ordered BaGa$_{1.5}$Al$_{2.5}$ (Ibam) by ML-r²SCAN → estimated band gap 0.0 eV